Rough figures, taken from calculations and perturbed at random

When the complex formed by C replacing O and C replacing O (C_O–C_O) in monoclinic ZrO2 is calculated with approximate hybrid DFT (HSE06) (remark: a level of C_O–C_O may be missing), the (4+/2+) level relative to the valence band maximum is 2.32 eV. We ran approximate hybrid DFT (HSE06) on C on O's site in HfO2 [Pca21] and found that its (3+/2+) level's depth below the conduction band minimum is 3.35 eV.